Machine-learning estimates, not calculations

| Formula | Symmetry | Case | Theory | Result |
|---|---|---|---|---|
| beta-carborundum | - | complex formed by a C-on-Si antisite defect and Fe at the C position | ML-predicted HSE | pairing energy (positive = bound) for neutral defects 2.06 eV |
| InGaZnO4 | P2/m | Ta on Zn's site next to interstitial N, an ordered alloy | surrogate HSE | pairing energy (positive = bound) for (Ta_Zn–Nᵢ)•• from Ta_Zn••• + Nᵢ′ 2.06 eV |
| corundum (aluminum(III) oxide) | - | complex formed by Si at the Al position and an interstitial Ni atom | ML-predicted HSE | pairing energy (positive = bound) for neutral defects 1.39 eV |
| monoclinic zirconium(IV) oxide | - | complex formed by Ti at the Zr position and an interstitial N atom | estimated HSE | pairing energy (positive = bound) for (Ti_Zr–Nᵢ)′′′ from Ti_Zr′ + Nᵢ′′ -0.07 eV |